Surrogate-model predictions

formula  space group  system  functional  result
β-Ga2O3  -  Br interstitial carrying total charge +3  surrogate r2SCAN  energy barrier for diffusion (excluding formation) 0.72 eV
In2O3  -  Cr(i) in the +1 charge state, bixbyite  surrogate HSE06  migration barrier 0.8 eV
SiC  F-43m  Cl_Si + V_Si complex carrying total charge -1, 3C  ML-HSE06  migration barrier 4.93 eV
LaAlO3  R-3c  S_i(0), rhombohedral  ML-estimated HSE06  migration barrier 1.33 eV